Ta2Si deposited on AlSb(001)
functional: ML-r2SCAN with HSE06 band edges
remark: this method failed a lab check
Schottky barrier to the valence band: 0.6 eV

AuSb2 deposited on GaN(0001)
functional: ML-r2SCAN with HSE06 band edges
remark: this method failed a lab check
Schottky barrier to the valence band: 2.5 eV

Pt3Zn deposited on β-Ga2O3(100)
functional: ML-r2SCAN with HSE06 band edges
remark: this method failed a lab check
Schottky barrier to the valence band: 3.5 eV

MgCu2 deposited on In2AsP(110)
functional: ML-r2SCAN with HSE06 band edges
remark: this method failed a lab check
Schottky barrier to the valence band: 0.9 eV

Ba deposited on InGaP2(001)
functional: ML-r2SCAN with HSE06 band edges
remark: this method failed a lab check
Schottky barrier to the valence band: 1.2 eV

SrGe deposited on GaN(10-10)
functional: ML-r2SCAN with HSE06 band edges
remark: this method failed a lab check
Schottky barrier to the valence band: 2.3 eV

Y3Si5 deposited on AlGaN2(000-1)
functional: ML-r2SCAN with HSE06 band edges
remark: this method failed a lab check
Schottky barrier to the valence band: 2.8 eV

CoSn2 on GaN(10-10)
functional: ML-r2SCAN with HSE06 band edges
remark: this method failed a lab check
Schottky barrier to the valence band: 2.1 eV

Mo2S3 deposited on Si(001), with Ba segregated at the interface
functional: ML-r2SCAN with HSE06 band edges
remark: this method failed a lab check
Schottky barrier to the valence band: 0.8 eV

Au3Cu deposited on Si(110), with As segregated at the interface
functional: ML-r2SCAN with HSE06 band edges
remark: this method failed a lab check
Schottky barrier to the valence band: 0.7 eV

ZrGa2 deposited on InGaAs2(001)
functional: ML-r2SCAN with HSE06 band edges
remark: this method failed a lab check
Schottky barrier to the valence band: 0.7 eV

TaC deposited on 6H-SiC(000-1)
functional: ML-r2SCAN with HSE06 band edges
remark: this method failed a lab check
Schottky barrier to the valence band: 2.5 eV